Predictions of a model fitted to DFT for materials that may not exist (not calculations)

At the ML-r2SCAN+rVV10 with HSE06 band edges level, a Br-on-S substitution (Br_S) in GaS in P-6m2, No. 187 (remark: further charges may be stable) shows a (0/-1) acceptor level below the conduction band of 0.53 eV. At the ML-r2SCAN+rVV10 level, MgZnTe2 in P3, No. 143 shows a me* along c of 0.181 m0. According to ML-r2SCAN+rVV10, a film of Pt(001) on TiSi(110) has an interlayer distance at the interface of 1.30 Å. According to ML-r²SCAN, Pt4Sn in Imm2, No. 44 has an estimated SOC-corrected band gap of 0.00 eV. At the ML-r²SCAN level, Nb2V3P2 in C2/m, No. 12 shows a μ_0M_s of 0.045 T. According to ML-r²SCAN, a-Zr55Mo27N10B8 (remark: a learned potential made the glass) has an average nearest-neighbor bond length of 2.961 Å. At the ML-r2SCAN+rVV10 with HSE06 band edges level, cubic TmTl(110) on trigonal CaMg2Bi2(0001) (remark: this method failed a lab check; 4f levels left out) shows a hole barrier height of 0.01 eV. At the ML-r²SCAN level, ZrSn(IO4)2 in C2/m, No. 12 shows a κ_min of 0.806 W/(m K).